Estimates from a network trained on simulations for materials that may not exist:

crystal, symmetry, theory, result
OsSn2B2, "P4/mnc, tetragonal", ML-r2SCAN meta-GGA, unscreened free-carrier plasma energy ħω_p 3.66 eV
Pt2Ir2Co2Fe3Mn3, "Cmmm, orthorhombic", ML-r2SCAN meta-GGA, single-crystal elastic constant C13 154 GPa
Ag2Cs3O4, "Cmcm, orthorhombic", ML-r2SCAN meta-GGA, theoretical density 5.26 g/cm3
Rh5SnCo5Sc4Y, "P1, triclinic", ML-r2SCAN meta-GGA, optical reflectivity R at 633 nm 56.0 %
I4/mmm BaO2(001) on P-43m Cu3VSe4(100), -, ML-r2SCAN+rVV10, interface dipole Δ -0.33 eV
AlPt2La4, "R-3m, rhombohedral", ML-r2SCAN meta-GGA, lowest of the three principal unscreened plasma energies 2.38 eV
(NH4)2PO2NH2S, P-1, ML-r2SCAN+rVV10, minimum lattice contribution to the thermal conductivity 1.14 W/m-K
YCo2AgN, Cmcm, ML-r2SCAN meta-GGA, maximum plasma energy ħω_p 2.79 eV
P42/mnm MgTa2O6(100) on P63mc CdSe(11-20), -, ML-r2SCAN+rVV10, interface dipole Δ 0.58 eV
BaPbCr2O5, P4/nmm, ML-r2SCAN+U, mh* (∥ c) 5.3 m0
"TeO3(01-12) deposited on Sr2Si(001), lattice match 2", -, ML-r2SCAN+rVV10 with HSE06 band edges, conduction band lineup (TeO3 measured from Sr2Si) -0.55 eV
La2MgNi4Sn3, P-4m2, ML-r2SCAN meta-GGA, reflectance dip wavelength 434 nm